Properties predicted by machine learning for possibly hypothetical materials.

At the ML-r²SCAN level, a (010)-oriented Sr$_2$MgBi$_2$ surface (space group Cmc2$_1$) shows a surface energy γ of 0.6 J m⁻².
At the ML-r²SCAN level, a (10-11)-oriented LiMg$_2$Zr$_9$N$_{12}$ surface (space group P-3m1) shows a surface energy γ of 1.9 J m⁻².
According to ML-r2SCAN+rVV10, a (032)-oriented Na$_{13}$Zr$_2$ surface (space group P-1) has a surface energy γ of 0.3 J m⁻².
At the ML-r²SCAN level, a (0001)-oriented Ca$_3$PaGePd$_3$W$_2$ surface (space group P-6m2) shows a surface energy γ of 0.8 J m⁻².
According to ML-r²SCAN, a (010)-oriented CaZnSi$_2$N$_4$ surface (space group Pc) has a surface energy γ of 1.6 J m⁻².
According to ML-r²SCAN, a (20-1)-oriented KCdBr$_2$Cl surface (space group P2$_1$/m) has a surface energy γ of 0.1 J m⁻².
According to ML-r2SCAN+rVV10, a (110)-oriented LiBr surface (space group Fm-3m) has a surface energy γ of 0.3 J m⁻².
According to ML-r²SCAN, a (001)-oriented LuVPb$_2$O$_7$ surface (space group P2$_1$/c) has a surface energy γ of 0.6 J m⁻².